Properties predicted by machine learning (not first-principles results):

We ran ML-r2SCAN+rVV10 on Ag2SnTe2Se [No. 2] and found that its cohesive energy with spin-orbit coupling is 2.93 eV/atom.